Properties predicted by machine learning (not calculations):

InxAl1−xSb (x = 0.0625)/In0.5Ga0.5As0.1875P0.8125 heterojunction on a (001) GaAs substrate | ML-HSE06+SOC (remark: this method failed a lab check) | electron barrier from the first layer into the second: 0.11 eV
HgxCd1−xSe (x = 0.1875)/In0.4375Al0.4375Ga0.125Sb heterojunction on a (001) CdS0.75Te0.25 substrate | ML-HSE06+SOC (remark: this method failed a lab check) | electron barrier from the first layer into the second: 1.18 eV